ML-r²SCAN predicts that CaLaPt2Ga2 (space group P-3m1) has a formation energy with spin-orbit coupling of -1.03 eV/atom. ML-r²SCAN predicts that Sc6Mg2ON (space group Fm-3m) has an interband ε2 (3 eV) of 9.4.